Sr3Ga8Al3 (space group Immm)
functional: ML-DFT-r2SCAN
stiffness coefficient c11: 99 GPa

Na2Te (space group P21/c)
functional: ML-DFT-r2SCAN
stiffness coefficient c11: 38 GPa

YTmSe3 (space group C2/m)
functional: ML-r²SCAN+rVV10
stiffness coefficient c11: 93 GPa

Bi3 Se6 Y1 (space group P2_1/m, monoclinic)
functional: ML-r²SCAN+rVV10
stiffness coefficient c11: 61 GPa

Bi3 Fe2 O12 (space group R-3c, rhombohedral)
functional: ML-r²SCAN+U
stiffness coefficient c11: 191 GPa

Hf1 Mg4 N8 Nb3 (space group P-1, triclinic)
functional: ML-DFT-r2SCAN
stiffness coefficient c11: 453 GPa

CaRh4Sn6 (space group I-42m)
functional: ML-DFT-r2SCAN
stiffness coefficient c11: 213 GPa

C6H4RhCl3N2S (space group C2/m, monoclinic)
functional: ML-r²SCAN+rVV10
stiffness coefficient c11: 31 GPa

La2CuNiO6 (space group P4mm)
functional: ML-r²SCAN+U
stiffness coefficient c11: 283 GPa

Pd6 Sn5 (space group C2/c, monoclinic)
functional: ML-DFT-r2SCAN
stiffness coefficient c11: 176 GPa

As5 O5 Sc9 (space group P4/n, tetragonal)
functional: ML-r²SCAN+rVV10
stiffness coefficient c11: 205 GPa

Au1 In4 Ir5 (space group P-6m2, hexagonal)
functional: ML-DFT-r2SCAN
stiffness coefficient c11: 292 GPa